formula; space group; system; functional; remark; result
Ag(001)/Mo-terminated CuAl2-structured Mo₂B(001) stack; -; -; ML-r2SCAN+rVV10; this method failed a lab check; work of separation 3.03 J/m²
BaTi4O9; Pmmn; N on O's site; ML-HSE06 hybrid DFT; further charges may be stable; transition level above valence band (+1/0) 1.40 eV
amorphous Hf74Al10Si8Sc8 oxide; -; -; ML-r2SCAN with HSE06's shift; "a learned potential made the glass; this method failed a lab check"; estimated Tauc gap 5.60 eV
ordered GaSb₀.₇₅As₀.₂₅; P4̄3m, No. 215; Mg atom occupying a Ga lattice site; ML-r2SCAN+rVV10 with HSE06 band edges; further charges may be stable; transition level above valence band (+1/0) 0.01 eV
Rb₄Ba₂Y₂Se₆IBr; Pm, No. 6; -; ML-HSE06 hybrid DFT; -; estimated band gap 2.93 eV
Sr₂NbN₃; Cmc2₁, No. 36; W atom occupying a Nb lattice site; ML-r2SCAN with HSE06 band edges; further charges may be stable; transition level above valence band (0/-1) 3.13 eV
IrLu/amorphous HfSiO₄ interface; -; -; ML-r2SCAN meta-GGA; "a learned potential made the glass; this method failed a lab check"; effective work function 3.88 eV
C₂₀H₄₀CuSi₆O₆; P1̄, No. 2; -; ML-r2SCAN+rVV10; -; hole mass 19.8 m_e
Ni26Au6Ge30BAs; Pm; -; ML-r2SCAN meta-GGA; -; estimated band gap 0.00 eV
amorphous Si66P21B13 oxide; -; -; ML-r2SCAN meta-GGA; a learned potential made the glass; static dielectric constant 3.96
Er(OLi)₃; P6₃/m, No. 176; -; ML-HSE06 hybrid DFT; -; electronic permittivity 3.11
niobium silicon germanium oxide glass (Si/(Nb+Si+Ge) = 0.26, Ge/(Nb+Si+Ge) = 0.06); -; -; ML-r2SCAN with HSE06's shift; "a learned potential made the glass; this method failed a lab check"; estimated Tauc gap 4.36 eV
AlAs0.4375P0.5625/MgS on Si0.75Ge0.25(001); -; -; ML-HSE06 + spin-orbit coupling; this method failed a lab check; hole barrier from the first layer into the second 1.99 eV
LaZnIn5; P4/mmm; -; ML-r2SCAN meta-GGA; without LO-TO splitting; highest zone-center phonon 162 cm-1
Ni(100) contact to monolayer WSSe (S side down); -; -; ML-r2SCAN+rVV10 with HSE06 band edges; this method failed a lab check; electron barrier 0.70 eV
In₂AsP(001)–AuCu₃ interface; -; -; ML-r2SCAN meta-GGA; -; interface energy 0.79 J/m²
Mg2ZrO4; Fd-3m; Mg migration by the vacancy mechanism, charge: 2, path: the easiest; ML-HSE06 on a learned potential's paths; -; migration barrier 1.08 eV
LaAgBi; P6₃/mmc, No. 194; -; ML-DFT (PBEsol); -; formation energy -0.65 eV/atom
amorphous Ge13S63Te24; -; -; ML-r2SCAN+D3; a learned potential made the glass; formation energy -0.04 eV/atom
Pd₃PtS₄; P4₂/mmc, No. 131; Pt–S exchange defect, charge: 0; ML-r2SCAN meta-GGA; -; energy to exchange two nearby atoms 2.82 eV
SiGe(001)–Ti₃Pt interface; -; -; ML-r2SCAN meta-GGA; -; interface energy 0.18 J/m²
Ba₆Al₇Cu₂₇TeSe₉; P6₃/mmc, No. 194; -; ML-PBEsol + spin-orbit coupling; -; resistivity at 300 K 63 μΩ cm
Li₄BiY₃S₈; R3̄m, No. 166; -; ML-r2SCAN meta-GGA; -; electron effective mass 0.60 m_e
leiteite ZnAs₂O₄; -; vanadium atom occupying an As lattice site, in the growth that favours it most; ML-r2SCAN+rVV10 with HSE06 band edges; further charges may be stable; formation energy with Fermi level in mid gap 2.29 eV
PdSi/amorphous Al₂O₃ interface; -; -; ML-r2SCAN meta-GGA; a learned potential made the glass; unrelaxed work of separation 1.24 J/m²
Ca₂PdS₃; Immm, No. 71; -; ML-HSE06 hybrid DFT; -; estimated band gap 0.80 eV
CsCuBr₃; P6₁22, No. 178; -; ML-r2SCAN+rVV10; -; bulk modulus 17.3 GPa
Fr7RbCe8Te16; Cmc21; -; ML-r2SCAN+rVV10; -; bulk modulus 24.3 GPa
Cr2SiP2H6NO11; P-1; -; ML-r2SCAN+U+rVV10; -; shear modulus 35.1 GPa
In₂HfGeTe₆; R3, No. 146; (101̄1) face; ML-r2SCAN+rVV10; -; ionization potential 5.16 eV
CsMn₄NCl₆; Pm, No. 6; -; ML-r2SCAN+U; -; estimated band gap 2.84 eV
B₂O₃; P3̄m1, No. 164; -; ML-r2SCAN meta-GGA; -; formation energy -2.47 eV/atom